Q: What does ML-r2SCAN+rVV10 with HSE06 band edges give for a TaB2 (10-11) contact on BAsO4 (100) (remark: this method failed a lab check)?
A: The n-SBH is 1.24 eV.

Task: estimate the ML-r2SCAN+rVV10 with HSE06 band edges result for ML BiOCl in contact with Tl (0001) (remark: this method failed a lab check).
Answer: n-SBH -0.42 eV

Q: What does ML-r2SCAN+rVV10 give for a film of TaC (100) on BaAgP (10-10) (remark: this method failed a lab check)?
A: The interfacial work of separation is 0.85 J/m2.

Task: estimate the ML-r2SCAN+rVV10 result for P6/mmm YSi2(11-20) on Pm-3m MgAu(110) (remark: this method failed a lab check).
Answer: interfacial work of separation 1.49 J/m2

Q: What does ML-DFT (r2SCAN) give for a Fe5Ni9Te7(11-23) slab (R3m)?
A: The γ_surf is 0.67 J/m2.

Task: estimate the ML-HSE06 + spin-orbit coupling result for CdS0.375Se0.625/InAs0.25P0.75 on AlAs0.1875Sb0.8125(110) (remark: this method failed a lab check).
Answer: band offset VBM(CdS0.375Se0.625) − VBM(InAs0.25P0.75) -0.74 eV

Task: estimate the ML-DFT (r2SCAN) result for a neutral missing carbon atom (v_C) in C3H7N9O (P21/c) (μ_C at the C-rich limit).
Answer: energy of formation 0.72 eV

Q: What does ML-hybrid DFT (HSE06) give for Mg3MnCoGeBr12 (P-31c)?
A: The predicted energy band gap is 3.02 eV.

Task: estimate the ML-r2SCAN+rVV10 result for a film of V2AlC (0001) on NbGe2 (0001) (remark: this method failed a lab check).
Answer: interfacial work of separation 4.94 J/m2

Task: estimate the ML-DFT (r2SCAN) result for Y and Ta on each other's sites in Y3TaNi2 (Fd-3m) (charge: 0).
Answer: close anti-site pair energy 1.38 eV

Task: estimate the ML-DFT (r2SCAN) result for the interface between crystalline Au3Nb and a-Al2O3, with 2 interfacial O atoms per nm² (remark: a learned potential made the glass; this method failed a lab check).
Answer: effective work function of the metal on the dielectric 5.00 eV

Q: What does ML-HSE06 + spin-orbit coupling give for an In0.125Al0.375Ga0.5N/In0.0625Al0.3125Ga0.625N heterostructure grown on In0.125Ga0.875N(0001) (remark: this method failed a lab check)?
A: The band offset CBM(In0.0625Al0.3125Ga0.625N) − CBM(In0.125Al0.375Ga0.5N) is 0.09 eV.